{"formula": "CaSrO2", "sg": "P3121", "xc": "ML-r2SCAN", "electronic permittivity by r2SCAN": 3.25}
{"formula": "Sc₅V₃", "sg": "#123", "xc": "ML-PBEsol", "phonon-limited resistivity at 300 K [μΩ cm]": 116}
{"formula": "tetragonal Sm₂O₂Te(101) on top of trigonal SnSe₂(0001)", "xc": "ML-r²SCAN+rVV10", "remark": "this method failed a lab check", "work of separation [J/m²]": 0.64}
{"formula": "Mn₃Se₄O₁₂", "sg": "#14", "xc": "ML-r²SCAN+U", "shear modulus [GPa]": 22.5}
{"formula": "ZrCaS₃", "sg": "#62", "xc": "ML-r2SCAN", "remark": "without LO-TO splitting", "highest zone-center phonon [cm⁻¹]": 390}
{"formula": "Ir₂Ni₂ErLa₃O₁₂", "sg": "#2", "xc": "ML-PBEsol+U", "static dielectric constant": 22.2}
{"formula": "Au₂Mg₃Y₃LiO₉", "sg": "#160", "xc": "ML-r2SCAN", "hole mass [m_e]": 2.02}
{"formula": "HfZrN2I2", "sg": "Pmm2", "xc": "ML-r²SCAN+rVV10", "electron effective mass [electron masses]": 0.59}
{"formula": "SnCuLaSrO₆", "sg": "#1", "xc": "ML-r²SCAN+U", "electron effective mass [electron masses]": 2.58}
{"formula": "amorphous Nd0.7Si0.3O1.41N0.16 on GaN", "xc": "ML-r²SCAN with hybrid band edges", "remark": "a learned potential made the glass; this method failed a lab check; 4f levels left out", "electron barrier [eV]": 1.97}
{"formula": "BiGaCa₄", "sg": "#15", "xc": "ML-r2SCAN", "formation energy [eV per atom]": -0.60}
{"formula": "Cr₂V₆HfB₄", "sg": "#127", "xc": "ML-HSE06", "predicted band gap [eV]": 0.00}
{"formula": "C₃H₉N₉O₂", "sg": "#4", "case": "v_H", "xc": "ML-DD-RSH-CAM", "remark": "further charges may be stable", "transition level above valence band (0/-1) [eV]": 4.26}
{"formula": "Ag₂B", "sg": "#58", "case": "interchange of one B atom and one Ag atom, charge: 0", "xc": "ML-r2SCAN", "energy to exchange two nearby atoms [eV]": 3.79}
{"formula": "Sn3Al8GeS16", "sg": "P-4m2", "xc": "ML-HSE06", "predicted band gap [eV]": 2.47}
{"formula": "CaGeTe₂Se₂O₆(1-10) slab", "sg": "#1", "xc": "ML-r²SCAN+rVV10", "ionization energy [eV]": 5.92}
{"formula": "K6Al8In5GaP16", "sg": "P1", "case": "(10-2) surface", "xc": "ML-r2SCAN", "ionization energy [eV]": 4.34}
{"formula": "MnCo₃O₄", "sg": "#31", "xc": "ML-r²SCAN+U", "predicted band gap [eV]": 1.14}
{"formula": "V₆YLa₄N₇", "sg": "#164", "xc": "ML-r²SCAN, quasi-harmonic to first order", "mean linear thermal expansion at 300 K by r2SCAN [10⁻⁶/K]": 7.3}
{"formula": "WSrO₄", "sg": "#161", "xc": "ML-r2SCAN", "remark": "without LO-TO splitting", "highest zone-center phonon [cm⁻¹]": 945}
{"formula": "WTe₂", "sg": "#194", "case": "Nb_W", "xc": "ML-HSE06", "remark": "further charges may be stable", "transition level above valence band (0/-1) [eV]": 0.16}
{"formula": "ordered K₀.₅Na₀.₅Sn₀.₅Si₁.₅As₃", "sg": "#15", "case": "temperature: 300", "xc": "ML-r2SCAN", "mean lattice thermal conductivity with one isotope of each element at 300 K by the Boltzmann equation in r2SCAN [W/(m K)]": 0.66}
{"formula": "BaCO3", "sg": "Pmmn", "case": "F on O's site", "xc": "ML-r²SCAN with HSE06 band edges", "remark": "further charges may be stable", "transition level above valence band (0/-1) [eV]": 3.72}
{"formula": "Pd₂Co₂MgY(130) slab", "sg": "#44", "xc": "ML-r2SCAN", "surface energy [J/m²]": 1.54}